Estimates for ideal, clean interfaces

compound  method  remark  W_sep [J/m²]
tetragonal dizirconium silicide (101)/cubic magnesium sulfide (100) interface  estimated r²SCAN+rVV10  this method failed a lab check: work of separation  1.09
tetragonal barium tritelluride (101)/hexagonal silicon nitride (10-10) interface  estimated r²SCAN+rVV10  -  1.14
cubic strontium fluoride (111)/rhombohedral RbLuS2(0001) interface  estimated r²SCAN+rVV10  -  0.2
tetragonal molybdenum disilicide (001)/cubic bismuth stannate (110) interface  estimated r²SCAN+rVV10  this method failed a lab check: work of separation  1.53